Estimates, from a fitted model

For each compound: ML-estimated mean atomic volume [Å³]; ML-estimated rigidity modulus [GPa]; ML-estimated total thermal conductivity [W/(m K)]
YbEu0.8Mn1.2SbBi: 28.9 25.1 1.5
Ca3Ga4As6H12O30: 10.46 39.2 2.1
CaLaCuBO5: 11.71 62 4.4
ZnIr: 13.79 87 90
Mg2Bi0.8B2P0.2Ir5: 13.67 87 24
InAlO3: 10.66 100 14
GaH6CS: 11.92 5.5 2.9
Sc2AlB2Rh5 (P4/mbm, no. 127): 13.06 101 23
KPrSiSe4: 28.6 13.4 0.9
LaBiO3 (P-1, no. 2): 16.62 33.6 1.5
Ba4In3Ge20: 23.9 24.8 5.0
PH10SeN3O2: 10.06 9.2 1.3
KCu2Ag3Se2O10: 14.13 17.9 1.0
Dy3GaCoSe7: 23.0 29.1 1.0
EuB7ClO15: 12.25 29.8 5.3
PrBW3O12: 13.39 35.9 1.8